Learned estimates of DFT results (not calculations)

| Crystal | Symmetry | Functional | Phonon contribution to the Helmholtz free energy (T = 100 K) [meV per atom] |
|---|---|---|---|
| Sr2CuWO6 | I4/mmm | ML-DFT-r2SCAN | 55.4 |